| formula | functional | remark | work of separation [J/m²] |
|---|---|---|---|
| rock-salt neodymium monosulfide (100)/rhombohedral germanium telluride (11-20) junction | ML-r²SCAN+rVV10 | this method failed a lab check | 1.10 |
| hexagonal niobium nitride (10-10)/tetragonal barium titanate (110) junction, fit 2 | ML-r²SCAN+rVV10 | this method failed a lab check | 0.92 |
| cubic Mo<sub>3</sub>Ge(100)/α-Pa(110) junction | ML-r²SCAN+rVV10 | this method failed a lab check | 3.96 |
| cubic scandium trialuminide (100)/cubic gallium phosphide (100) junction, fit 2 | ML-r²SCAN+rVV10 | this method failed a lab check | 2.15 |
| cubic SrPd<sub>2</sub>(111)/tetragonal pentamolybdenum trisilicide (100) junction | ML-r²SCAN+rVV10 | this method failed a lab check | 2.76 |
| A15 Nb<sub>3</sub>Au(110)/tetragonal tin dioxide (110) junction | ML-r²SCAN+rVV10 | this method failed a lab check | 3.59 |
| P4/nmm BiOI(001) on Fm-3m SnTe(100) | ML-r²SCAN+rVV10 | this method failed a lab check | 0.27 |
| Pm-3m KMgF3(100) on I23 Bi12SiO20(100) | ML-r²SCAN+rVV10 | this method failed a lab check | 0.80 |
| cubic cobalt aluminide (110)/tetragonal copper(I) sulfide (100) junction | ML-r²SCAN+rVV10 | this method failed a lab check | 1.95 |
| trigonal V<sub>6</sub>C<sub>5</sub>(0001)/cubic strontium sulfide (100) junction | ML-r²SCAN+rVV10 | this method failed a lab check | 1.09 |
| Cmcm ZrGe2(021) on P63mc ZnO(10-10) | ML-r²SCAN+rVV10 | this method failed a lab check | 1.35 |
| C15 NdPt<sub>2</sub>(100)/tetragonal barium tungstate (001) junction | ML-r²SCAN+rVV10 | this method failed a lab check | 1.22 |
| tetragonal lanthanum oxytelluride (102)/cubic SiC<sub>2</sub>N<sub>4</sub>(110) junction | ML-r²SCAN+rVV10 | this method failed a lab check | 0.51 |
| perovskite calcium stannate (100)/cubic FeCo(110) junction | ML-r²SCAN+rVV10 | this method failed a lab check | 2.60 |
| B2 HoRh(111)/cubic barium stannate (100) junction | ML-r²SCAN+rVV10 | this method failed a lab check | 3.37 |
| P-3m1 TiSe2(0001) on I4/mmm Sr2ZnN2(001) | ML-r²SCAN+rVV10 | this method failed a lab check | 0.93 |